Formula; Space group; Functional; Remark; Top optical phonon [cm-1]
gallium dibromide (GaBr₂); Pnna, orthorhombic; ML-r2SCAN+rVV10; without LO-TO splitting; 290